Values estimated by a neural network for known or invented materials (not simulated directly).

compound & space group & theory & remark & predicted band-gap energy [eV] \\
\hline
Na2LaSb4O12Br & R-3 & ML-HSE06 & - & 3.43 \\
chromium diselenide (CrSe2) & P2/c & ML-HSE06 & - & 0.00 \\
CsK2PuO5 & Immm & ML-HSE06 & - & 3.18 \\
Lu2ZrO5 & Cmc21 & ML-DD-r²SCANH with spin-orbit coupling & - & 7.08 \\
Ca4ZnS5 & R-3m & ML-HSE06 & - & 3.23 \\
Ac10La3In3Bi6 & P-62m & ML-HSE06 & - & 0.00 \\
Sr2MgIn8 & P4/mmm & ML-HSE06 & - & 0.00 \\
Li3Ce3NdAg9Br32 & R-3m & ML-HSE06 & 4f levels left out & 0.00 \\
Na4BiCuO6 & C2 & ML-HSE06 & - & 2.70 \\
SnSi2N4 & R-3m & ML-HSE06+D3 & - & 3.35 \\
Ca2FeH6 & Fm-3m & ML-HSE06 & - & 3.81 \\
Ra4TbYbSb2O12 & R-3m & ML-DD-r²SCANH with spin-orbit coupling & 4f levels left out & 5.35 \\
Ca3La7Se4S6 & P-6m2 & ML-HSE06 & - & 0.00 \\
As3P2O5 & Pmm2 & ML-evGW0 & - & 3.52 \\
GaBPdF8 & I-4m2 & ML-HSE06 & - & 3.82 \\
Li6Ba3Ta2O11 & R-3c & ML-HSE06 & - & 5.43 \\
CaAg2SnSe4 & I222 & ML-HSE06 with spin-orbit coupling & - & 0.63 \\
ScSb8Rh3Au12 & P3m1 & ML-HSE06 & - & 0.00 \\
Cs4PdP2S8 & P21/c & ML-HSE06 & - & 2.95 \\
K3Te2 & R-3m & ML-HSE06 & - & 1.20 \\
Ag2BeSiSe4 & I-4 & ML-GW (G0W0@r²SCAN) & - & 2.72 \\
Y3HfP4 & Cmmm & ML-HSE06 & - & 0.00 \\
Y6Cd6Sb3AsP2O6 & P4mm & ML-HSE06 & - & 1.13 \\
strontium zinc oxysulfide (SrZnOS) & P63mc & ML-HSE06 & - & 3.82 \\